- Sn₀.₁₂₅Si₀.₈₇₅–Sn₀.₀₃₁₂₅Si₀.₉₆₈₇₅ heterointerface on a (001) Si substrate: ML-HSE06 + spin-orbit coupling (remark: this method failed a lab check) valence band offset ΔEv (positive if lower in Si₀.₉₆₈₇₅Sn₀.₀₃₁₂₅) 0.4 eV
- MgSe–Al₀.₀₆₂₅In₀.₉₃₇₅As heterointerface on a (001) InP substrate: ML-HSE06 + spin-orbit coupling (remark: this method failed a lab check) valence band offset ΔEv (positive if lower in In₀.₉₃₇₅Al₀.₀₆₂₅As) -1.9 eV
- Si0.1875Ge0.8125/In0.1875Ga0.8125As0.6875Sb0.3125 on Si(001): ML-HSE06 + spin-orbit coupling (remark: this method failed a lab check) valence band offset ΔEv (positive if lower in In₀.₁₈₇₅Ga₀.₈₁₂₅As₀.₆₈₇₅Sb₀.₃₁₂₅) -0.1 eV
- ZnTe₀.₁₂₅S₀.₈₇₅–Zn₀.₃₁₂₅Cd₀.₆₈₇₅S₀.₉₃₇₅Se₀.₀₆₂₅ heterointerface on a (001) GaAs substrate: ML-HSE06 + spin-orbit coupling (remark: this method failed a lab check) valence band offset ΔEv (positive if lower in Zn₀.₃₁₂₅Cd₀.₆₈₇₅S₀.₉₃₇₅Se₀.₀₆₂₅) 0.6 eV
- GaAs–ZnSe₀.₈₇₅S₀.₁₂₅ heterointerface on a (110) GaAs₀.₉₃₇₅Sb₀.₀₆₂₅ substrate: ML-HSE06 + spin-orbit coupling (remark: this method failed a lab check) valence band offset ΔEv (positive if lower in ZnS₀.₁₂₅Se₀.₈₇₅) 1.0 eV
- Al₀.₉₃₇₅In₀.₀₆₂₅N–Zn₀.₈₇₅Mg₀.₁₂₅O heterointerface on a (0001) GaN substrate: ML-HSE06 + spin-orbit coupling (remark: this method failed a lab check) valence band offset ΔEv (positive if lower in Mg₀.₁₂₅Zn₀.₈₇₅O) -0.5 eV
- In0.4375Al0.5625As0.75Sb0.25/Ge on InP(110): ML-HSE06 + spin-orbit coupling (remark: this method failed a lab check) valence band offset ΔEv (positive if lower in Ge) -0.6 eV
- In₀.₃₇₅Ga₀.₆₂₅As₀.₃₇₅P₀.₆₂₅–Cd₀.₀₆₂₅Zn₀.₉₃₇₅Se heterointerface on a (001) InP substrate: ML-HSE06 + spin-orbit coupling (remark: this method failed a lab check) valence band offset ΔEv (positive if lower in Zn₀.₉₃₇₅Cd₀.₀₆₂₅Se) 0.6 eV
- In0.0625Al0.6875Ga0.25As/In0.1875Al0.6875Ga0.125As on InP(001): ML-HSE06 + spin-orbit coupling (remark: this method failed a lab check) valence band offset ΔEv (positive if lower in In₀.₁₈₇₅Al₀.₆₈₇₅Ga₀.₁₂₅As) 0.1 eV
- Mg₀.₅Hg₀.₅Te–InSb heterointerface on a (001) CdSe₀.₃₁₂₅Te₀.₆₈₇₅ substrate: ML-HSE06 + spin-orbit coupling (remark: this method failed a lab check) valence band offset ΔEv (positive if lower in InSb) -0.8 eV
- Cd₀.₅Hg₀.₅Se–AlSb₀.₆₈₇₅As₀.₃₁₂₅ heterointerface on a (001) InAs substrate: ML-HSE06 + spin-orbit coupling (remark: this method failed a lab check) valence band offset ΔEv (positive if lower in AlAs₀.₃₁₂₅Sb₀.₆₈₇₅) -0.6 eV
- Zn₀.₃₁₂₅Cd₀.₆₈₇₅S₀.₄₃₇₅Te₀.₅₆₂₅–MgS₀.₁₂₅Se₀.₆₂₅Te₀.₂₅ heterointerface on a (001) ZnTe substrate: ML-HSE06 + spin-orbit coupling (remark: this method failed a lab check) valence band offset ΔEv (positive if lower in MgS₀.₁₂₅Se₀.₆₂₅Te₀.₂₅) 0.8 eV